Machine-learning estimates for materials that may not exist:

With ML-r²SCAN+rVV10, we obtain for triclinic O13 S5 Y2 (space group No. 2) a zero point energy of 82 meV/atom. Calculations on monoclinic RbTlSe3 (rubidium thallium selenide) (space group No. 14) with ML-r²SCAN shifted to the HSE06 gap yield a refractive index at 589 nm of 3.16.